These calculated values have been blurred a little, so none is exact.

What does approximate PBE0 give for the transition level above valence band (+2/0) of C substituting for Si next to an O-site vacancy (CSi–VO) in alpha-quartz O2Si (P3221, trigonal) (remark: C_Si–v_O(+2) may not be converged; C_Si–v_O(0) may not be converged; C_Si–v_O(0) has rearranged away from the named sites)? about 3.79 eV.
For the unrelaxed work of separation of crystalline V3TiN4 in contact with amorphous ZrO2 (remark: a learned potential made the glass), approximate DFT-r2SCAN yields about 2.4 J/m².
The approximate DFT-HSE06 value of the binding energy (positive if they attract) (between neutral defects) for Ga substituting for Zr next to Ta substituting for Zr (GaZr–TaZr) in baddeleyite (O2Zr) is about 4.38 eV.
For reference, the approximate DFT-HSE06 transition level below conduction band (-1/-2) for Mg on Si's site next to Si on C's site in 4H-SiC (P63mc) is about 1.7 eV.
The short answer is that the approximate dielectric-dependent hybrid + SOC hole barrier from the first layer into the second for the β-Al0.75In0.5Ga0.75O3/β-(InxGa1−x)2O3 (x = 0.125) heterojunction, (−201) orientation, at the in-plane lattice constant of β-Ga2O3 (remark: this method failed a lab check: barrier for holes) is 0.07 eV.
The predicted segregation energy from the bulk for silicon contacted by amorphous Ti0.50Si0.50 (sample 11) with Al in place of Si at site 1 of plane 3 (4 neighboring Si atoms), using approximate HSE06 (Ansatz, unrelaxed), is about -0.85 eV.
